Estimated by a model fitted to DFT

ML-estimated r2SCAN predicts that Mo in interstitial configuration, q = 0 in litharge-type SnO has a migration enthalpy of 1.06 eV.